crystal, space group, method, surface energy γ [J/m^2]
tetragonal Ca2As (1 1 0), "I4/mmm, tetragonal", ML-r2SCAN+rVV10, 0.7